| Crystal | Method | Density [g/cm³] |
|---|---|---|
| amorphous Ge16Sb10Se74 | an ML model of a learned potential | 4.31 |
| amorphous SiTaTiOxNy (Si:Ta:Ti = 54:36:10, O:N = 78:22) | an ML model of a learned potential | 4.43 |
| amorphous Ga78Al22 oxynitride with 7% N | an ML model of a learned potential | 4.04 |
| amorphous ScYOxNy (Sc:Y = 70:30, O:N = 88:12) | an ML model of a learned potential | 4.23 |
| amorphous As48Ge7Se45 | an ML model of a learned potential | 4.27 |
| amorphous Al0.39La0.32Si0.24Ta0.05O1.67 | an ML model of a learned potential | 4.35 |
| amorphous Al0.4Ta0.39Si0.11Y0.1O1.945 | an ML model of a learned potential | 5.14 |
| amorphous Al53Si47 oxynitride with 15% N | an ML model of a learned potential | 2.68 |
| amorphous Ge26Sb23S51 | an ML model of a learned potential | 3.85 |
| amorphous Sr0.52Si0.41Sc0.07O1.445 | an ML model of a learned potential | 3.71 |
| amorphous Ga24Se68Te8 | an ML model of a learned potential | 4.56 |
| amorphous Sr0.58Al0.28Si0.14O1.28 | an ML model of a learned potential | 3.83 |
| amorphous Se93Mg7 oxide | an ML model of a learned potential | 3.67 |
| amorphous As7S81Si12 | an ML model of a learned potential | 1.99 |
| amorphous Eu37Se63 | an ML model of a learned potential | 4.78 |
| amorphous Y0.4Ga0.32Si0.28O1.64 | an ML model of a learned potential | 4.15 |
| amorphous Ge8Se73Te19 | an ML model of a learned potential | 4.47 |
| amorphous Te0.44Sc0.28La0.19Ti0.09O1.765 | an ML model of a learned potential | 4.80 |
| amorphous Al69S31 oxynitride with 20% N | an ML model of a learned potential | 3.01 |
| amorphous Y0.55Si0.36La0.09O1.68 | an ML model of a learned potential | 4.44 |
| amorphous Ge11S11Sb18Se60 | an ML model of a learned potential | 4.43 |
| amorphous Al0.5La0.41Ge0.09O1.545 | an ML model of a learned potential | 4.57 |
| amorphous Ge8S70Si22 | an ML model of a learned potential | 1.79 |
| amorphous YScTaOxNy (Y:Sc:Ta = 64:21:15, O:N = 62:38) | an ML model of a learned potential | 5.30 |
| amorphous Sb29Se42Si8Te21 | an ML model of a learned potential | 4.92 |
| amorphous Mg0.39Si0.38Sc0.13La0.1O1.495 | an ML model of a learned potential | 3.34 |
| amorphous Si0.57La0.34Al0.09O1.785 | an ML model of a learned potential | 3.82 |
| amorphous As28Se49Si23 | an ML model of a learned potential | 3.49 |
| amorphous Te0.37Al0.37Sc0.26O1.685 | an ML model of a learned potential | 4.00 |
| amorphous As29Ga7Te64 | an ML model of a learned potential | 5.43 |
| amorphous Ge36Sc11Se53 | an ML model of a learned potential | 4.47 |
| amorphous Sb57Ta23Ti20 oxide | an ML model of a learned potential | 4.97 |